These calculated values have been blurred a little, so none is exact

Within approximate DFT-HSE06, a nearest-neighbor Sn$_{\mathrm{Hf}}$–V$_{\mathrm{O}}$ pair in baddeleyite-type HfO$_2$ is found to have a double acceptor level (-/2-) above E$_v$ of 4.67 eV.
Within approximate DFT-HSE06, a nearest-neighbor Ge$_{\mathrm{La}}$–V$_{\mathrm{La}}$ pair in hexagonal La$_2$O$_3$ (space group P$\bar{3}$m1) (remark: the host may rearrange around Ge_La–v_La(+1); the host may rearrange around Ge_La–v_La(0); Ge_La–v_La can rearrange into a lower defect) is found to have a donor level (+/0) above E$_v$ of 1.31 eV.
Within approximate DFT-HSE06, F on O's site next to a vacancy of La in rhombohedral LaAlO3 (space group R-3c) is found to have a donor level (+/0) above E$_v$ of 0.63 eV.
Si on Hf's site next to a vacancy of Hf in HfSiO4 (space group I41/amd) was studied in approximate DFT-HSE06, where its double acceptor level (-/2-) above E$_v$ equals 1.53 eV.
Within approximate DFT-HSE06, a nearest-neighbor C$_{\mathrm{Ga}}$–Ge$_{\mathrm{Ga}}$ pair in GaN is found to have a double donor level (2+/+) above E$_v$ of 2.36 eV.
A nearest-neighbor Bi$_{\mathrm{Ge}}$–V$_{\mathrm{Ge}}$ pair in Ge was studied in approximate DFT-HSE06, where its triple acceptor level (2-/3-) above E$_v$ equals 0.45 eV.
A nearest-neighbor Cu$_{\mathrm{Ga}}$–N$_{\mathrm{As}}$ pair in GaAs was studied in approximate DFT-HSE06, where its acceptor level (0/-) above E$_v$ equals 1.11 eV.
Within approximate DFT-HSE06, a nearest-neighbor Ti$_{\mathrm{Al}}$–Y$_{\mathrm{Al}}$ pair in sapphire (Al$_2$O$_3$) is found to have a double donor level (2+/+) above E$_v$ of 0.09 eV.
A nearest-neighbor V$_{\mathrm{O}}$–H$_{\mathrm{i}}$ pair in ordered Hf$_{0.5}$Zr$_{0.5}$O$_2$ (space group Pc) (ordered alloy structure) was studied in approximate DFT-HSE06 (remark: the atom fills the vacancy), where its transition level (3+/+) above E$_v$ equals 2.2 eV.
A nearest-neighbor Mg$_{\mathrm{Si}}$–P$_{\mathrm{C}}$ pair in 4H-SiC was studied in approximate DFT-HSE06, where its acceptor level (0/-) above E$_v$ equals 0.92 eV.
A nearest-neighbor Al$_{\mathrm{Ga}}$–Mg$_{\mathrm{Ga}}$ pair in beta-Ga$_2$O$_3$ was studied in approximate DFT-HSE06, where its acceptor level (0/-) above E$_v$ equals 0.56 eV.
In on Sn's site next to N on O's site in rutile SnO2 (space group P42/mnm) was studied in approximate DFT-HSE06 (remark: at or just beyond a band edge in HSE06), where its double acceptor level (-/2-) above E$_v$ equals 3.03 eV.
Within approximate DFT-HSE06, Ti on Mg's site next to interstitial H in MgO (space group Fm-3m) is found to have a triple donor level (3+/2+) above E$_v$ of 3.18 eV.
Within approximate DFT-HSE06, a nearest-neighbor C$_{\mathrm{B}}$–O$_{\mathrm{N}}$ pair in h-BN is found to have a donor level (+/0) above E$_v$ of 2.37 eV.
A nearest-neighbor F$_{\mathrm{O}}$–N$_{\mathrm{O}}$ pair in quartz (SiO$_2$) (space group P3$_2$21) was studied in approximate DFT-HSE06 (remark: F_O–N_O(0) has rearranged away from the named sites), where its transition level (0/2-) above E$_v$ equals 7.23 eV.
Within approximate DFT-HSE06, a nearest-neighbor Li$_{\mathrm{Al}}$–Y$_{\mathrm{Al}}$ pair in AlN (remark: the host may rearrange around Li_Al–Y_Al(+2); the host may rearrange around Li_Al–Y_Al(+1)) is found to have a double donor level (2+/+) above E$_v$ of -0.41 eV.